Surrogate-model predictions

Within ML-predicted r2SCAN+rVV10, Fm-3m Al(111) on P63/mmc Tb(10-11) is found to have a work of separation of 2.44 J/m².
cubic SrMg(110) with a cubic TiN(100) overlayer was studied in ML-predicted r2SCAN+rVV10, where its work of separation equals 1.24 J/m².
Within ML-predicted r2SCAN+rVV10, orthorhombic LaYO₃(110) with a trigonal Ta₂C(10-10) overlayer (remark: this method failed a lab check: work of separation) is found to have a work of separation of 2.68 J/m².
orthorhombic Ca₂Sn(001) with an orthorhombic Nb₂C(100) overlayer was studied in ML-predicted r2SCAN+rVV10 (remark: this method failed a lab check: work of separation), where its work of separation equals 1.95 J/m².
β-gallia-type Al₂O₃(100) with a Pt(111) overlayer was studied in ML-predicted r2SCAN+rVV10 (remark: this method failed a lab check: a work of adhesion's change between two substrates), where its work of separation equals 0.67 J/m².
cubic Si(100) with an orthorhombic PtGe₂(010) overlayer was studied in ML-predicted r2SCAN+rVV10 (remark: this method failed a lab check: work of separation), where its work of separation equals 2.11 J/m².
Within ML-predicted r2SCAN+rVV10, P4/mmm PdHg(101) on P42/mnm Ti2N(110) is found to have a work of separation of 3.33 J/m².
P42/mnm FeGa3(111) on P63mc CdSe(0001)B was studied in ML-predicted r2SCAN+rVV10, where its work of separation equals 1.39 J/m².
Within ML-predicted r2SCAN+rVV10, orthorhombic Pd₃Te₂(021) with a rutile RuO₂(101) overlayer is found to have a work of separation of 1.22 J/m².
Sc-terminated ScB₂(0001) with a Ta(110) overlayer was studied in ML-predicted r2SCAN+rVV10 (remark: this method has passed no lab check, and failed one on pairs that react), where its work of separation equals 3.59 J/m².
Within ML-predicted r2SCAN+rVV10, cubic LuMg(111) with a hexagonal SrPd₅(11-21) overlayer is found to have a work of separation of 3.88 J/m².
Within ML-predicted r2SCAN+rVV10, hexagonal TaSi₂(10-11) with a hexagonal Zn(0001) overlayer is found to have a work of separation of 2.09 J/m².
Pnma ZrPtGe(100) on Fm-3m Yb(100) was studied in ML-predicted r2SCAN+rVV10, where its work of separation equals 2.88 J/m².
Within ML-predicted r2SCAN+rVV10, β-TeO₃(0001) with a fluorite-type NiSi₂(111) overlayer (remark: this method failed a lab check: work of separation) is found to have a work of separation of 4.51 J/m².
tetragonal Nb₄N₅(100) with a tetragonal Ni₂B(110) overlayer was studied in ML-predicted r2SCAN+rVV10, where its work of separation equals 3.78 J/m².
Within ML-predicted r2SCAN+rVV10, perovskite CaSnO₃(100) with a perovskite KMgH₃(110) overlayer is found to have a work of separation of 2.34 J/m².